Machine-learning estimates, not calculations

1. cubic La (100) on orthorhombic SrHfO₃ (010): ML-predicted r2SCAN+rVV10 (remark: this method failed a lab check: work of separation) work of separation 1.57 J/m²
2. VC (001) (rock salt structure) covered by Ti (0001): ML-predicted r2SCAN+rVV10 (remark: this method has passed no lab check, and failed one on pairs that react) work of separation 4.47 J/m²
3. tetragonal Ta₂Ni (110) on orthorhombic RuP₂ (010): ML-predicted r2SCAN+rVV10 (remark: this method failed a lab check: work of separation) work of separation 4.69 J/m²
4. rhombohedral Al₂O₃ (0001) on trigonal Ge₂As₂Te₅ (0001): ML-predicted r2SCAN+rVV10 work of separation 0.48 J/m²
5. Ag(001) on Mo-ended Mo3Si(001) (A15 structure): ML-predicted r2SCAN+rVV10 (remark: this method has passed no lab check, and failed one on pairs that react) work of separation 2.41 J/m²
6. Pm-3m ZrIr3(111) on Pm-3m CuAu3(100): ML-predicted r2SCAN+rVV10 work of separation 3.62 J/m²
7. Fm-3m Ir(110) on R-3m RbSmO2(10-14): ML-predicted r2SCAN+rVV10 (remark: this method failed a lab check: work of separation) work of separation 1.63 J/m²
8. cubic TbHg (111) on orthorhombic MgB₄ (001): ML-predicted r2SCAN+rVV10 (remark: this method failed a lab check: work of separation) work of separation 2.61 J/m²
9. cubic SrZrO₃ (100) on rhombohedral KDyS₂ (101̄4): ML-predicted r2SCAN+rVV10 work of separation 1.53 J/m²
10. tetragonal ZrH₂ (101) on hexagonal SrPd₅ (112̄1): ML-predicted r2SCAN+rVV10 work of separation 2.66 J/m²
11. cubic YNi₂ (111) on hexagonal Co (0001): ML-predicted r2SCAN+rVV10 work of separation 3.57 J/m²
12. tetragonal IrO₂ (110) on monoclinic SrGeO₃ (101̄): ML-predicted r2SCAN+rVV10 (remark: this method failed a lab check: work of separation) work of separation 1.31 J/m²